According to ML-DFT (r2SCAN), the Ta$_2$AlV$_4$Zn$_5$Si$_2$(110) surface (P4/mmm, tetragonal) has a vacuum work function of 4.29 eV. At the ML-hybrid DFT (HSE06) level, the Ac$_2$NiPtO$_6$(100) surface (P2$_1$/c, monoclinic) (from the bulk band edges) shows a VBM depth below vacuum of 5.49 eV. According to ML-DFT (r2SCAN), a dilute Ge solute in In (P63/mmc) has an enthalpy of dissolution of the solute from its elemental form of 0.70 eV. At the ML-r²SCAN+rVV10 with HSE06 band edges level, cubic InP (110) grown on tetragonal Zr$_3$GeO$_8$ (101) shows a valence-band offset (InP minus Zr$_3$GeO$_8$) of 2.76 eV. At the ML-DFT (r2SCAN) level, Nb$_6$Fe$_5$O$_3$ (C2/m, monoclinic) shows an estimated E$_g$ of 0.00 eV. At the ML-RPBE level, the LiTiVSe$_4$(001) surface (Cm, monoclinic) shows a DFT-RPBE adsorption energy E$_{ads}$ of H of 0.55 eV. According to ML-r²SCAN with HSE06 band edges, TiCu2Al on SiGe(110) (remark: this method failed a lab check) has a Schottky barrier Φ$_n$ of 0.51 eV. At the ML-r²SCAN+rVV10 level, Cs6K3Al7InSb11 (P63/mmc) shows an estimated E$_g$ of 0.92 eV. According to ML-HSE06 + spin-orbit coupling, Al$_{0.25}$Ga$_{0.75}$As$_{0.6875}$P$_{0.3125}$/In$_{0.0625}$Ga$_{0.9375}$As$_{0.8125}$P$_{0.1875}$ (substrate: AlAs$_{0.75}$P$_{0.25}$(001)) (remark: this method failed a lab check) has a conduction-band offset (In$_{0.0625}$Ga$_{0.9375}$As$_{0.8125}$P$_{0.1875}$ minus Al$_{0.25}$Ga$_{0.75}$As$_{0.6875}$P$_{0.3125}$) of -0.26 eV. According to ML-DFT (r2SCAN), MgPt$_2$Ge$_2$ (I4/mmm, tetragonal) has a ρ(300 K) of 35.6 μΩ·cm. At the ML-r²SCAN with HSE06 band edges level, Pd on Ge's site in Ge5Si11 (P1) (remark: further charges may be stable) shows a (0/1-) level relative to the valence band maximum of 0.63 eV. At the ML-r²SCAN with HSE06 band edges level, interstitial Hf in Zn2HfO4 (Cmc21) (in the growth that favours it most) (remark: further charges may be stable) shows a formation energy with the Fermi level at midgap of 1.17 eV. At the ML-DFT (r2SCAN) level, glassy Y$_{0.46}$Hf$_{0.34}$Zr$_{0.2}$O$_{1.77}$ (remark: a learned potential made the glass) shows a static dielectric constant of 20.2. At the ML-DFT (r2SCAN) level, the dihafnium nitride(001) surface (P4$_2$/mnm, tetragonal) shows a vacuum work function of 3.33 eV. According to ML-DFT (r2SCAN), crystalline Ni$_3$Ru/a-ZrO$_2$ (remark: a learned potential made the glass; this method failed a lab check) has an effective work function (EWF) of 4.55 eV. According to ML-DFT (r2SCAN), crystalline Ru$_3$TaC$_4$/a-Al$_2$O$_3$ (remark: a learned potential made the glass) has a work per unit area to separate the interface without relaxation of 1.13 J/m^2.